Predictions of a model fitted to DFT for real and hypothetical materials.

Calculations on ZrPd5 (P-62m) with ML-r2SCAN meta-GGA yield a formation enthalpy of -0.58 eV/atom.